Learned estimates of DFT results for known or invented materials (not simulated directly)

Crystal; Space group; Functional; Result
ZnFeRhO4; Imma; ML-r2SCAN+U and HSE06; electronic permittivity 5.3
La6TiGe2S14; P2/c; ML-r2SCANh; electronic permittivity 6.4
Al2WN4; Fd-3m; ML-r2SCAN; electronic permittivity 6.7
Ti7SiO16; C2/c; ML-PBEsol+U; electronic permittivity 6.7
Na5TlO4; Pmmn; ML-r2SCAN; electronic permittivity by r2SCAN 3.2
Mg3SO6; R3; ML-HSE06; electronic permittivity 2.9
BeGa2SiN4; C2/c; ML-r2SCAN; electronic permittivity 4.8
Ca2OBr2; P-1; ML-r2SCAN; electronic permittivity 3.2